## a-HfO2 covered by crystalline WSiC2, with 2 interfacial O atoms per nm²
ML-r²SCAN results
remark: a learned potential made the glass; this method failed a lab check
effective gate work function φ_m,eff: 4.61 eV